Within ML-HSE06 hybrid DFT, monoclinic Mg₃InBiS₃O₃ (space group Cc) is found to have an electronic polarizability αe of 27.2 Å³ per formula unit.
Within ML-r2SCAN and r2SCAN+rVV10, hexagonal Cs₆CdTe₄ (space group P6₃mc) is found to have an electronic polarizability αe of 65.9 Å³ per formula unit.
Within ML-HSE06 hybrid DFT, orthorhombic Pb₂SeS (space group Pmc2₁) is found to have an electronic polarizability αe of 21.1 Å³ per formula unit.
monoclinic Cs₂Cr₂O₇ (space group C2/c) was studied in ML-HSE06 hybrid DFT, where its electronic polarizability αe equals 18.3 Å³ per formula unit.
Within ML-HSE06 hybrid DFT, hexagonal LaZrTa₃O₁₁ (space group P6₃22) is found to have an electronic polarizability αe of 28.1 Å³ per formula unit.
monoclinic BaGe(AsO₄)₂ (space group C2/m) was studied in ML-r2SCAN meta-GGA, where its electronic polarizability αe equals 16.6 Å³ per formula unit.
Within ML-HSE06 hybrid DFT, orthorhombic Ca₃SbAs (space group Pmmn) is found to have an electronic polarizability αe of 24.5 Å³ per formula unit.
Within ML-HSE06 hybrid DFT, rhombohedral CaMgS₂ (space group R3̄m) is found to have an electronic polarizability αe of 10.8 Å³ per formula unit.
Within ML-r2SCAN and r2SCAN+rVV10, triclinic Ba₂Sn₃S₂₂ (space group P1̄) is found to have an electronic polarizability αe of 85 Å³ per formula unit.
monoclinic K₃Nd(VO₄)₂ (space group P2₁/m) was studied in ML-HSE06 hybrid DFT, where its electronic polarizability αe equals 22.2 Å³ per formula unit.
BaSrH4 (space group P1) was studied in ML-HSE06 hybrid DFT, where its electronic polarizability αe equals 11.6 Å³ per formula unit.
Within ML-HSE06 hybrid DFT, monoclinic Pb₅Sn₃Ti₂O₁₅ (space group Cm) is found to have an electronic polarizability αe of 50.0 Å³ per formula unit.
Within ML-HSE06 hybrid DFT, CaVO3Cl (space group Pnma) is found to have an electronic polarizability αe of 10.1 Å³ per formula unit.
Within ML-r2SCAN meta-GGA, monoclinic Ga₁₀Hg₂Se₂₃ (space group Cm) is found to have an electronic polarizability αe of 85 Å³ per formula unit.
Within ML-HSE06 hybrid DFT, monoclinic NaGeSiN₃ (space group Cc) is found to have an electronic polarizability αe of 8.2 Å³ per formula unit.
Within ML-r2SCAN and r2SCAN+rVV10, tetragonal GaOCl (space group P4/nmm) is found to have an electronic polarizability αe of 5.10 Å³ per formula unit.